- IrTe2 on β-Ga2O3(001): ML-r2SCAN with HSE06 band edges (remark: this method failed a lab check) electron Schottky barrier 1.25 eV
- RhZn2Ca (space group P21/m): ML-r2SCAN meta-GGA bulk modulus K 71 GPa
- 1L α-In2Se3 (octahedral In down)/TiC(100) interface: ML-r2SCAN+rVV10 unrelaxed separation energy per unit area 0.57 J/m2
- cubic GaAs(111)B deposited on rhombohedral KLaO2(10-14), lattice match 2: ML-r2SCAN+rVV10 (remark: this method failed a lab check) work of separation 1.02 J/m2
- Ni3Ge on 3C-SiC(100): ML-r2SCAN meta-GGA interfacial energy per unit area (γ_int) 1.44 J/m2
- MgBeAl4Si2N8(100) (space group No. 1), from the bulk band edges: ML-r2SCAN meta-GGA ionization potential 6.01 eV
- LaCuTe2 (space group P21/c): ML-r2SCAN meta-GGA isotope-pure κph at T = 300 K, averaged over directions (BTE, r2SCAN) 1.13 W m-1 K-1
- In2S3 (space group I41/amd), Sn on In's site: ML-r2SCAN with HSE06 band edges (remark: further charges may be stable) (1+/0) thermodynamic transition level above the valence band edge 1.78 eV